At the ML-r2SCAN level, the Ca–Zr antisite pair in Ca$_2$ZrO$_4$ in P2$_1$/c (charge: 0) shows an energy to exchange two nearby atoms of 1.30 eV. According to ML-r2SCAN+rVV10, Ba2AgGaIr in P21/m has a formation energy of -0.35 eV per atom.